Surrogate-model predictions

Q: What does ML-estimated HSE06 give for substitutional La on the Zr site as a nearest neighbour of the Na interstitial in monoclinic ZrO2 (remark: shallow levels aren't counted)?
A: The energy of the +2/+1 transition above the valence band top is 0.27 eV.

Q: What does surrogate r2SCAN give for mobile interstitial Co in charge state +2 in anatase TiO2?
A: The kinetic barrier to long-range diffusion is 0.8 eV.

Task: estimate the estimated HSE06 result for Bi replacing a Si atom next to Pd substituting for Si in 3C-SiC in F-43m (remark: shallow levels aren't counted).
Answer: charge transition level (0/-1) below the conduction band minimum 0.67 eV

Q: What does ML-HSE06 give for the Ga-on-Si substitution immediately neighbouring Sc occupying one Si site in zinc-blende SiGe in F-43m (an ordered alloy) (remark: shallow levels aren't counted)?
A: The -1/-2 level below the conduction band minimum is 0.86 eV.

Task: estimate the ML-estimated HSE06 result for the Ga_Al-Nb_Al pair in wurtzite AlN (remark: shallow levels aren't counted).
Answer: +1/0 level relative to the VBM 3.85 eV

Q: What does ML-predicted HSE06 give for Mn substituting for Hf next to Zr replacing a Hf atom in polar orthorhombic HfO2?
A: The binding energy of the -3 complex is 0.1 eV.

Q: What does ML-estimated HSE06 give for the Si_As substitutional defect in the first coordination shell of Cd substituting for B in zinc-blende BAs?
A: The energy released by the reaction Cd_B(0) + Si_As(-1) → Cd_B–Si_As(-1) is 0.29 eV.

Task: estimate the estimated HSE06 result for interstitial Co paired with a vacancy left by a missing Mg atom at nearest-neighbour distance in rock-salt MgO.
Answer: charge-conserving binding energy for v_Mg(-2) + Co_i(+1) → v_Mg–Co_i(-1) 2.02 eV

Q: What does surrogate HSE06 give for a single O interstitial and substitutional Ni on the C site side by side in diamond?
A: The equilibrium binding energy at the conduction band's bottom is 0.19 eV.

Q: What does estimated r2SCAN give for P interstitial in charge state +1 in Al2O3 (corundum)?
A: The activation energy for migration is 1.88 eV.

Task: estimate the ML-estimated HSE06 result for the As_Ga-F_O complex in β-Ga2O3 (remark: shallow levels aren't counted).
Answer: ε(+3/+1) referenced to the valence band edge 2.17 eV

Q: What does surrogate HSE06 give for the Be_Sn-Hf_Sn pair in rutile SnO2 in P42/mnm (remark: shallow levels aren't counted)?
A: The thermodynamic 0/-1 level above the valence band is 1.13 eV.

Q: What does ML-HSE06 give for a complex of phosphorus at a nitrogen site and a strontium atom occupying a boron site in h-BN (remark: shallow levels aren't counted)?
A: The depth of the 0/-1 level below the CBM is 2.32 eV.

Q: What does estimated HSE06 give for the nearest-neighbour configuration of substitutional O on the Hf site and substitutional Sc on the Zr site in HfZrO4 in Pc (an ordered alloy) (remark: shallow levels aren't counted)?
A: The ε(-3/-4) referenced to the valence band edge is 4.35 eV.

Task: estimate the ML-HSE06 result for F on Si's site next to interstitial Fe in diamond cubic Si in Fd-3m.
Answer: binding energy (attraction positive) for F_Si(+1) + Fe_i(0) → F_Si–Fe_i(+1) 1.38 eV

Task: estimate the ML-estimated HSE06 result for the Ga-on-W substitution directly beside Al at a site normally held by W in 2H-WSe2 in P63/mmc.
Answer: binding energy for all-neutral constituents 0.79 eV